Estimates, from a fitted model

# ML-estimated volume per atom V₀ [Å³/atom]; ML-estimated volume modulus [GPa]
H2Pb6N3 (C2/m): 19.6, 35
Sr3InRu2O9: 12.9, 150
LaBaFe2O5: 13.5, 120
Na4.96Cs0.04YW4O16: 14.6, 53
Ca2Ga13O22: 11.3, 170
Ba5NbN5: 22, 57
(NO4)2PdCl4 (P4/mmm): 17.0, 12
As2La3: 29, 69
Fe5S4Br2O12: 14.9, 43
LiInTe4: 30, 26
RbP3Ru2O12: 13.4, 55
Ba6BiFe(BO3)6: 13.9, 80
LaAl2Si2: 22, 79
Ba3Al2H12O12: 10.4, 43
C4BH8O2ClF2 (P21/c): 10.3, 12
SrH5C3SeO6: 11.0, 28